Estimates from a network trained on simulations for known or invented materials (not first-principles results)

compound & theory & remark & density [g/cm3] \\
\hline
amorphous Ge44B43Cu13 oxide & ML-r2SCAN+rVV10 & a learned potential made the glass & 3.15 \\
a-Se$_{71}$As$_{17}$Sb$_{12}$ & ML-r2SCAN+rVV10 & a learned potential made the glass & 4.63 \\
amorphous N73Ta15Si12 & ML-r2SCAN meta-GGA & a learned potential made the glass & 6.19 \\
a-ZrO$_2$–SiO$_2$–Y$_2$O$_3$–Al$_2$O$_3$ (39 mol% ZrO$_2$, 35.2 mol% SiO$_2$, 15.1 mol% Y$_2$O$_3$, 10.7 mol% Al$_2$O$_3$) & ML-r2SCAN+rVV10 & a learned potential made the glass & 4.21 \\
a-B$_{39}$Se$_{39}$Sb$_{22}$ & ML-r2SCAN+rVV10 & a learned potential made the glass & 4.52 \\
amorphous Bi69Ge14Ta12W5 oxide & ML-r2SCAN+rVV10 & a learned potential made the glass & 7.92 \\
Co$_{46}$Ni$_{35}$B$_{19}$ metallic glass & ML-r2SCAN meta-GGA & a learned potential made the glass & 8.43 \\
Y$_{48}$B$_{23}$Hf$_{22}$Si$_7$ metallic glass & ML-r2SCAN meta-GGA & a learned potential made the glass & 6.38 \\
amorphous Ag77Ga23 oxynitride with 39% N & ML-r2SCAN+rVV10 & a learned potential made the glass & 7.04 \\
amorphous Pt65Si23Ge12 oxynitride with 28% N & ML-r2SCAN+rVV10 & a learned potential made the glass & 7.34 \\
amorphous Zn73Ga22Ti5 oxide & ML-r2SCAN+rVV10 & a learned potential made the glass & 5.34 \\
a-Al$_{0.56}$Sc$_{0.28}$Hf$_{0.16}$O$_{0.69}$N$_{0.59}$ & ML-r2SCAN+rVV10 & a learned potential made the glass & 4.63 \\
a-HfO$_2$–Nb$_2$O$_5$–Al$_2$O$_3$–La$_2$O$_3$ (77.3 mol% HfO$_2$, 12.3 mol% Nb$_2$O$_5$, 6.1 mol% Al$_2$O$_3$, 4.3 mol% La$_2$O$_3$) & ML-r2SCAN+rVV10 & a learned potential made the glass & 7.68 \\
Mo$_{64}$B$_{26}$Mg$_{10}$ metallic glass & ML-r2SCAN meta-GGA & a learned potential made the glass & 8.10 \\
a-Se$_{59}$Si$_{23}$Sn$_{11}$Te$_7$ & ML-r2SCAN+rVV10 & a learned potential made the glass & 3.98 \\
amorphous B82Hf11Si7 oxide & ML-r2SCAN+rVV10 & a learned potential made the glass & 2.77 \\
Mo$_{54}$B$_{22}$Zr$_{16}$C$_8$ metallic glass & ML-r2SCAN meta-GGA & a learned potential made the glass & 8.21 \\
a-Ta$_2$O$_5$-HfO$_2$ (molar ratio 92.3:7.7) & ML-r2SCAN+rVV10 & a learned potential made the glass & 7.56 \\
a-In$_2$O$_3$-Ga$_2$O$_3$-ZnO (molar ratio 52.2:24.8:23) & ML-r2SCAN+rVV10 & a learned potential made the glass & 6.34 \\
amorphous Hf79Mg21 oxynitride with 13% N & ML-r2SCAN+rVV10 & a learned potential made the glass & 8.72 \\
Fe$_{92}$Nb$_5$Ta$_3$ metallic glass & ML-r2SCAN meta-GGA & a learned potential made the glass & 8.16 \\
a-SiO$_2$–Na$_2$O–BaO (71.7 mol% SiO$_2$, 15.6 mol% Na$_2$O, 12.7 mol% BaO) & ML-r2SCAN+rVV10 & a learned potential made the glass & 2.80 \\
Ga$_{76}$W$_{24}$ metallic glass & ML-r2SCAN meta-GGA & a learned potential made the glass & 9.45 \\
amorphous C29Co63B8 & ML-r2SCAN meta-GGA & a learned potential made the glass & 7.71 \\
Ta$_{66}$Al$_{18}$Si$_{16}$ metallic glass & ML-r2SCAN meta-GGA & a learned potential made the glass & 12.67 \\
a-La$_2$O$_3$–Nb$_2$O$_5$–HfO$_2$ (46.8 mol% La$_2$O$_3$, 36.7 mol% Nb$_2$O$_5$, 16.5 mol% HfO$_2$) & ML-r2SCAN+rVV10 & a learned potential made the glass & 5.93 \\
amorphous Co76B13C11 & ML-r2SCAN meta-GGA & a learned potential made the glass & 8.26 \\
amorphous La19Se44Si22Te15 & ML-r2SCAN+rVV10 & a learned potential made the glass & 4.68 \\
Fe$_{61}$B$_{22}$Cr$_{17}$ metallic glass & ML-r2SCAN meta-GGA & a learned potential made the glass & 7.12 \\
a-Se$_{44}$Ge$_{32}$Sb$_{24}$ & ML-r2SCAN+rVV10 & a learned potential made the glass & 5.10 \\
amorphous Ti50Al27Hf23 oxide & ML-r2SCAN+rVV10 & a learned potential made the glass & 5.23 \\
amorphous C74Si26 & ML-r2SCAN meta-GGA & a learned potential made the glass & 4.33 \\